All values below are estimates from a machine-learned model of what the named method would give, not calculations or measurements. Some random noise has been added.

We consider a cluster of three Sn and one Bi substituted next to a vacancy in germanium (remark: all defects neutral), for which the surrogate HSE06 cumulative binding energy is about 3.22 eV.
Surrogate HSE06 puts the capture energy (drop in energy on adding one neutral interstitial to the neutral cluster) for a single Cr interstitial added to a monovacancy with four Mg substituted in its first shell in Ge (Fd-3m) at 2.08 eV.
The entry for one S atom in place of a host Ge atom adjacent to H substituting for Si in SiGe, ordered as zinc blende (the real alloy is random) records the surrogate HSE06 pair binding energy (neutral charge states, negative if unbound) as 3.2 eV.
With the surrogate r2SCAN functional, the segregation energy (minimum dopant energy over interface sites minus its energy within the semiconductor) for an interface between CrGe (FeSi type) and Si(111) containing substitutional Al on the Si site (remark: an idealized interface) works out to -1.9 eV.
Density functional theory with surrogate HSE06 puts the defect-pair binding energy for a single Be atom replacing Sr and the Nb_i defect in adjacent positions in the SrTiO3 (I4/mcm) lattice (remark: all defects neutral) at about 3.7 eV.
With surrogate r2SCAN+rVV10, the work of adhesion (energy per area to part the interface into relaxed surfaces, leaving the impurity where the energy is lower) for Sb(0001) on ruthenium diboride-type RuB2(110) with Mg at a coverage of 1.00 ML between them (remark: this method has passed no lab check, and failed one on pairs that react) is 1.4 J/m2.
[surrogate HSE06] The pairwise binding energy for Ni at an interstitial site and As on the O sublattice side by side in TiO2 (I41/amd) (remark: all defects neutral) is 2.5 eV.
Note on NiAl(110) bonded to ZrC(001) (rock salt structure) with 4.5 atoms/nm² of F in between (remark: this method has passed no lab check, and failed one on pairs that react): work of separation (relaxed, with the impurity staying on whichever surface gives the lower energy) with surrogate r2SCAN+rVV10 is 1.2 J/m².
Based on surrogate r2SCAN+rVV10, the relaxed work of separation for a layer of Pd(111) on a substrate of monoclinic tungsten trioxide-type WO3(010) with 3.6 F atoms per square nanometre sandwiched between them (remark: this method failed a lab check: a work of adhesion's change between two substrates) is estimated at about 1.1 J/m².
In this work, the neutral binding energy (referenced to the two isolated neutral defects, positive if pairing is favoured) for the first-neighbour pair formed by the H interstitial and substitutional Be on the In site in In0.5Ga0.5As, with In and Ga in alternate (001) planes (the real alloy is mostly random) at the surrogate HSE06 level is 1.3 eV.
